Machine-learning estimates, not calculations

ML-predicted r2SCAN+rVV10 run on LaPb3(110) on a tetragonal BaTiO3(110) substrate (remark: this method failed a lab check: work of separation) finished: work of separation = 1.3 J/m²
ML-predicted r2SCAN+rVV10 run on Pnma Ca2GeO4(010) on R-3 ZnSnF6(01-12) finished: work of separation = 1.1 J/m²
ML-predicted r2SCAN+rVV10 run on Tb(0001) on a HfB12(100) substrate finished: work of separation = 4.4 J/m²
ML-predicted r2SCAN+rVV10 run on BaSe(100) on a CaMoO4(101) substrate finished: work of separation = 0.8 J/m²
ML-predicted r2SCAN+rVV10 run on TbN(100) on a Mg3BN3(10-12) substrate finished: work of separation = 1.7 J/m²
ML-predicted r2SCAN+rVV10 run on LaCuO3(01-12) on a NbIr3(100) substrate finished: work of separation = 5.7 J/m²
ML-predicted r2SCAN+rVV10 run on ZnSiAs2(110) on a Ca3WO6(010) substrate finished: work of separation = 1.4 J/m²
ML-predicted r2SCAN+rVV10 run on A15 W(100) on a MnIr(112) substrate finished: work of separation = 5.1 J/m²
ML-predicted r2SCAN+rVV10 run on Y3Ge5(010) on a PtSi(011) substrate finished: work of separation = 1.8 J/m²
ML-predicted r2SCAN+rVV10 run on ZnSiO3(110) on a Sr2Ge(100) substrate finished: work of separation = 1.4 J/m²
ML-predicted r2SCAN+rVV10 run on TiB(001) on a Pb(111) substrate finished: work of separation = 2.3 J/m²
ML-predicted r2SCAN+rVV10 run on P63/mmc Mg(10-11) on C2/m TiO(001) finished: work of separation = 1.7 J/m²
ML-predicted r2SCAN+rVV10 run on P6/mmm LaZn5(11-21) on F-43m BP(110) (remark: this method failed a lab check: work of separation) finished: work of separation = 2 J/m²
ML-predicted r2SCAN+rVV10 run on Nb3Se4(10-10) on a hexagonal La(0001) substrate finished: work of separation = 1.8 J/m²
ML-predicted r2SCAN+rVV10 run on Zn(10-10) on an Au(111) substrate finished: work of separation = 2 J/m²
ML-predicted r2SCAN+rVV10 run on Fe(110) on a Hf5Te4(110) substrate finished: work of separation = 2.2 J/m²